* InAlP2(110)–NbO interface: ML-r2SCAN interfacial energy γ -0.6 J/m^2
* amorphous W68Y32: ML-r2SCAN (remark: a learned potential made the glass) per-atom formation energy 0.5 eV atom⁻¹
* (0 1 0) MoFe2P12 surface (Pbcn), from the bulk band edges: ML-r2SCAN+rVV10 ionisation energy 5.4 eV
* KAg2P3O9 (P-1), point defect V_{K}: ML-HSE06 (remark: further charges may be stable) (0/-) CTL above the VBM 0.6 eV
* GaInPb4 (P4/nbm): ML-r2SCAN heat of formation 0.1 eV atom⁻¹
* CsNbO2F2 (P-1): ML-r2SCAN estimated bandgap energy 3.8 eV
* Ba3ZnO4 (Cm), interstitial Ba diffusion, ion charge: 2, path: the easiest: ML-HSE06 on a learned potential's paths E_mig 0.4 eV
* Ba3In2Ge4 (C2/m): ML-r2SCAN+rVV10 B_0 44 GPa
* amorphous Hf0.6Sc0.4O1.31N0.33 on monolayer WS2: ML-r2SCAN with hybrid band edges (remark: a learned potential made the glass; this method failed a lab check) conduction band offset ΔE_c (positive if lower in WS2) 1.9 eV
* CaNi5P4IrAu8 (Immm): ML-r2SCAN estimated bandgap energy 0.0 eV
* NaTl3Al6Si6O21(BO3)3F (R3m), F migration by the interstitial mechanism, charge: -1, path: the easiest: ML-r2SCAN+U on a learned potential's paths E_mig 1.3 eV
* junction between Zn0.125Cd0.875Se and Al0.8125Ga0.1875As0.875P0.125, pseudomorphic on Zn0.125Cd0.875Se(001): ML-HSE06 + SOC (remark: this method failed a lab check) valence band offset ΔE_v (positive if lower in Al0.8125Ga0.1875As0.875P0.125) -0.7 eV
* TlSbSeS (P2_1/m): ML-HSE06 heat of formation -0.3 eV atom⁻¹
* trigonal PtSe2(0001) contact to trigonal La2O2S(0001): ML-r2SCAN+rVV10 with HSE06 band edges (remark: this method failed a lab check) Schottky barrier to the conduction band 3.1 eV
* HfZr2Ni4Sb4 (I-42m), point defect H_{i}, in the growth that favours it most: ML-r2SCAN+rVV10 with HSE06 band edges (remark: further charges may be stable) midgap formation energy 1.2 eV
* Fd-3m C(100) on Pnma BiCuS2(001): ML-r2SCAN+rVV10 with HSE06 band edges valence band offset ΔE_v (positive if lower in BiCuS2) -0.4 eV
* TlCu7As22 (Fm-3m): ML-HSE06 estimated bandgap energy 0.0 eV
* Ru(0001)/1L-SnS junction: ML-r2SCAN+rVV10 with HSE06 band edges (remark: this method failed a lab check) Schottky barrier to the conduction band 0.8 eV
* Bi3ScSe6 (P2_1/m), temperature: 300: ML-r2SCAN+rVV10 mean κ_lat at room temperature with no phonon–isotope scattering (r2SCAN phonon BTE) 0.7 W/(m K)
* amorphous Si69Cu19Y12 oxynitride with 22% N: ML-r2SCAN (remark: a learned potential made the glass) estimated bandgap with tail states 2.9 eV
* Mg solute in Co at 700 K: ML-r2SCAN free energy of solute segregation to grain boundaries -0.5 eV
* (11-21) Ti2VAu surface (P-6m2): ML-r2SCAN γ_surf 2.0 J/m^2
* P-6m2 NbN(10-12) on Pa-3 PtP2(110): ML-r2SCAN+rVV10 with HSE06 band edges (remark: this method failed a lab check) Schottky barrier to the conduction band 1.1 eV
* La2Al9Ir7 (I4/m): ML-r2SCAN heat of formation -0.9 eV atom⁻¹